Values estimated by a neural network for known or invented materials (not simulated directly)

CsMgNpTe3 in Cmcm, orthorhombic
functional: ML-r2SCAN+rVV10
hole mass (along c): 3 m_e

YNb3Zn8 in P3m1
functional: ML-r2SCAN
hydrostatic bulk modulus: 126 GPa

AlAu2CoS5 in Cmc21, orthorhombic
functional: ML-r2SCAN
vibrational free energy (50 K): 42 meV/atom

BaCaO4 in P4/mbm, tetragonal
functional: ML-r2SCAN
reflectance below the gap: 0.09